These notes report only estimates from a machine-learned model of what the named methods would give, not calculations or measurements. Some random noise has been added.

For the first-neighbour pair formed by interstitial Pd and Mg at a site normally held by Ge in SiGe, ordered as zinc blende (the real alloy is random) (remark: all defects neutral), the defect-pair binding energy expected from estimated HSE06 is 1.99 eV.
Within estimated r2SCAN, the dopant segregation energy (best interface site relative to the semiconductor interior, negative if the interface is preferred) for the Co interstitial at the plane of contact between Ti5Ge3 and Ge(001) (remark: an idealized interface) comes to -2.9 eV.
For a system consisting of a vacancy with three Ge and one Bi on neighbouring lattice sites in silicon, the estimated HSE06 total neutral-cluster binding energy is 3.6 eV.
The estimated HSE06 number for the association energy (energy released on pairing, with all species neutral) of one H atom in place of a host Si atom with an interstitial F atom as its nearest neighbour in SiGe, ordered as zinc blende (the real alloy is random) is 1.9 eV.
We consider Be at a site normally held by Ge sitting between the Na (bcc) film and the Ge(111) surface (remark: an idealized interface), for which the estimated r2SCAN bulk-to-interface transfer energy (dopant energy at the best interface site minus that in the semiconductor) is -0.2 eV.
The estimated r2SCAN data give the interfacial work of separation for the Os(0001)/C-ended tungsten carbide-type WC(0001) stack with 1/2 ML of Cl between the layers (remark: not checked against measurements) as 0.2 J/m2.
